Every entry in this file is a machine-learned estimate of what the listed functional would return, not a calculated or measured result. Some random noise has been added.

The short answer is that the surrogate HSE06 hybrid DFT interstitial-to-cluster binding energy for diamond cubic Si (Fd-3m) containing a single C interstitial attached to the dopant-decorated vacancy S3V (remark: all defects neutral) is 1.4 eV.
Q: What is the surrogate HSE06 hybrid DFT complex binding energy (neutral defects, positive means attraction) for a vacancy of O next to Ta on Si's site in Si2N2O (Cmc21)? A: about 0.4 eV.
Question: For the Co-Cr pair (Co_{Ge}–Crᵢ) in zinc-blende SiGe (long-range-ordered alloy), what is the pair binding energy (neutral defects, positive if bound) in surrogate HSE06 hybrid DFT? Answer: 2.1 eV.
For a system consisting of an overlayer of Ni (001) on spinel-type MgGa2O4 (001) with F impurities at 1.3e15 cm⁻² at the buried interface (remark: this method failed a lab check: a work of adhesion's change between two substrates), the surrogate r²SCAN+rVV10 film-substrate work of separation (including relaxation, with the impurity remaining on the surface where it is more stable) is 0.6 J m⁻².
The table lists the surrogate r2SCAN meta-GGA segregation energy per atom (most stable interface position minus a position inside the semiconductor) for the vanadium interstitial placed at the CoAl-on-Si (100) interface (remark: an idealized interface) as about -1.9 eV.
The surrogate r2SCAN meta-GGA data give the best-site segregation energy for C substituting for Si placed at the La (fcc)-on-SiGe (100) interface (remark: an idealized interface) as -1.5 eV.
For one H atom in an interstitial position at the junction of TiPt8 (relaxed from COD 1522696) and SiGe (110) (remark: an idealized interface), the dopant segregation energy (positive if the dopant prefers the semiconductor interior to every interface site) expected from surrogate r2SCAN meta-GGA is -1.0 eV.
If surrogate r2SCAN meta-GGA is used for Pb (001) bonded to TaN-ended TaN (11-21) (ε-TaN type) with Cl at a coverage of 1.56 ML in between (remark: not checked against measurements), the resulting interfacial work of separation is about 1.3 J m⁻².
For an interstitial Sc atom complexed with Ge-site Pd in zinc-blende SiGe (compositionally ordered alloy), surrogate HSE06 hybrid DFT gives the binding energy (positive means attraction) for neutral defects as about 1.8 eV.
Surrogate HSE06 hybrid DFT complex binding energy (positive = bound) for neutral pair from neutral constituents for interstitial Ni next to interstitial vanadium in diamond-cubic Ge (Fd-3m): 1.11 eV.
What does surrogate r2SCAN meta-GGA give for the relaxed work of separation (cost per unit area of detaching the film, with the impurity on the more favourable face) of the Au (001)/HfO2 (-111) (baddeleyite type) junction incorporating 10.3 S atoms per square nanometre (remark: not checked against measurements)? 0.4 J m⁻².
Entry for the zinc interstitial complexed with a native oxygen interstitial in bixbyite In2O3 (Ia-3): surrogate HSE06 hybrid DFT binding energy (neutral defects, positive if bound) = about 2.44 eV.
When the V_O–Cu_i pair in bromellite (BeO) is treated with surrogate HSE06 hybrid DFT, the binding energy (positive if they attract) (between neutral defects) is 3.9 eV.
Estimated bulk-to-interface transfer energy (dopant energy at the best interface site minus that in the semiconductor) for NbCr2 (relaxed from COD 1524739) on Si (100) with one Ni atom in an interstitial position at the interface (remark: an idealized interface) (surrogate r2SCAN meta-GGA): -2.3 eV.
Based on surrogate r²SCAN+rVV10, the work of separation (relaxed, with the impurity staying on whichever surface gives the lower energy) for the interface between Cu (001) and ζ-Fe2N-type V2C (111) containing 2.2e14 atoms/cm² of Zr (remark: this method has passed no lab check, and failed one on pairs that react) is estimated at 3.9 J m⁻².
The segregation energy (negative when the best interface site is more stable than a site inside the semiconductor) for the Mg-on-Si substitution located at the SiGe (100)/Tm boundary (remark: an idealized interface), according to surrogate r2SCAN meta-GGA, is -1.82 eV.
Checked the surrogate r²SCAN+rVV10 relaxed adhesion energy (work per area to split the interface, minimized over which surface keeps the impurity) for an overlayer of Au (001) on rhenium diboride-type ReB2 (10-10) with an amount of S equivalent to 0.88 ML at the buried interface (remark: this method has passed no lab check, and failed one on pairs that react) and got 0.5 J m⁻².
